These calculated values have been blurred a little, so none is exact.

With exchange and correlation described by approximate HSE06 hybrid DFT, the (0/-2) CTL above the VBM for substitutional lanthanum on the hafnium site neighboring a hydrogen interstitial in polar orthorhombic hafnia (Pca2$_1$, no. 29) is 4.34 eV.
This section concerns the amorphous Al$_2$O$_3$/largely disordered Pb interface, with 7 O/nm² at the interface (remark: a learned potential made the glass), whose work of separation W$_{sep}$ without relaxation in approximate r2SCAN meta-GGA is about 3.46 J/m2.
With exchange and correlation described by approximate r2SCAN meta-GGA, the ΔE relative to the closest pair (lowest found, q = 0, d = 4.52 Å) for substitutional germanium neighboring substitutional tin in diamond cubic silicon is about -0.12 eV.
The approximate r2SCAN meta-GGA value of the (+1/0) CTL above the VBM for substitutional germanium on the silicon site neighboring a nitrogen vacancy defect in β-silicon nitride is about 2.71 eV.
Applied to N substituting for Ge or Si at the Si$_{0.75}$Ge$_{0.25}$/Si(110) heterointerface (1.19·10¹⁴ at./cm²) (remark: another sort of site lies lower; the alloy is an ordered stand-in), approximate HSE06 hybrid DFT gives the E(Ge site, bulk Si$_{0.75}$Ge$_{0.25}$) − E(main interface site) as about -0.03 eV.
Within approximate r2SCAN meta-GGA, the work of separation W$_{sep}$ without relaxation for the amorphous HfO$_2$/Cr$_3$Ta interface (remark: a learned potential made the glass) comes to 3.1 J/m2.
The approximate HSE06 hybrid DFT data give the partition energy ΔE (in Si − in Si$_{0.75}$Ge$_{0.25}$) for H in an interfacial interstitial site of the Si-on-Si$_{0.75}$Ge$_{0.25}$(001) heterostructure (1.66·10¹⁴ at./cm²) (remark: the alloy is an ordered stand-in) as -0.1 eV.
Approximate r2SCAN+rVV10 predicts the ideal work of separation for PtTe(0001) on Nb$_3$Al$_2$C(110) to be about 1.9 J/m2.
Result for the Sr$_{0.5}$Pb$_{0.5}$SnO$_3$/BaHf$_{0.75}$Ti$_{0.25}$O$_3$ interface (substrate: La$_{0.5}$Bi$_{0.5}$ScO$_3$(001)), approximate dielectric-dependent hybrid with spin–orbit coupling level, valence band offset ΔE$_v$ (positive if lower in BaHf$_{0.75}$Ti$_{0.25}$O$_3$): 0.45 eV.
Next is the S_Ge defect at film site 8 of the a-Ti$_{0.50}$(Si,Ge)0.50/Si$_{0.5}$Ge$_{0.5}$ contact (coordinated by 4 Ti and 2 Ge, wide sample 3), where approximate r2SCAN (VASP, relaxed, force limit: 0.01) puts the energy of segregation from the bulk at -3.5 eV.
The predicted binding energy of the complex (neutral defects, positive means attraction) for substitutional arsenic neighboring substitutional sulfur in diamond-cubic germanium (Fd-3m, no. 227), using approximate HSE06 hybrid DFT, is about 1.23 eV.
In the case of Cd in place of Ga at the interface of InAs on GaSb(001) (1.33×10¹⁴ per cm²), the energy to transfer the dopant from the GaSb interior to the interface from approximate r2SCAN meta-GGA is 0.0 eV.
Question: For tungsten containing dissolved gallium at 800 kelvin, what is the strongest segregation energy in approximate r2SCAN meta-GGA? Answer: about -1.32 eV.
Approximate r2SCAN+rVV10 with HSE06 band edges predicts the p-type barrier height for Fm-3m Co(100) on I-42d CuAlSe2(103) (remark: this method failed a lab check: a barrier's change between two metals on one substrate) to be 1.5 eV.
